ML-r²SCAN with HSE06's shift gives amorphous Al0.7Si0.17La0.13OxNy (N/(N+O) = 0.12) (remark: a learned potential made the glass; this method failed a lab check) an estimated Tauc-plot optical bandgap of 5.61 eV.

ML-DFT-r2SCAN predicts that CdBeS2 [P-1] (at 300 K) has an isotopically pure lattice thermal conductivity of 5.6 W/m·K.